| formula | symmetry | theory | transverse acoustic velocity [km/s] |
|---|---|---|---|
| Ca2Mg2Si | C2/m | ML-r2SCAN | 3.43 |
| AgZn₂Al₂ | R-3m, #166 | ML-r2SCAN | 2.51 |
| LaNi₅H₇ | Cmc2₁, #36 | ML-r2SCAN | 2.64 |
| NbCo2Ir | Cmcm | ML-r2SCAN | 3.07 |
| YPtGa5 | P4/mmm | ML-r2SCAN | 2.28 |
| As₁₂H₆O₂F₄ | C2, #5 | ML-r2SCAN+rVV10 | 1.39 |
| Sr₄Mg₃Al | R-3m, #166 | ML-r2SCAN | 2.35 |
| Li2In2GeS6 | C2/m | ML-r2SCAN | 2.67 |
| SrAl2P2 | P63/mmc | ML-r2SCAN+rVV10 | 4.07 |
| Ba₁₉Ag₈N₇ | Fm-3m, #225 | ML-r2SCAN | 1.47 |
| ordered Sr₀.₂₅Ca₀.₇₅Se₀.₅S₀.₅ | P4/nmm, #129 | ML-r2SCAN+rVV10 | 3.32 |
| CaPtSi₂ | Cmcm, #63 | ML-r2SCAN | 2.65 |
| Zr₃Ru₂CuSi₂Al | Amm2, #38 | ML-r2SCAN | 3.53 |
| Ba₃Pd₄P₄ | Pmmm, #47 | ML-r2SCAN | 2.44 |
| InGa7O12 | P-1 | ML-r2SCAN | 3.52 |
| ScHf2TiN4 | P2/m | ML-r2SCAN | 4.40 |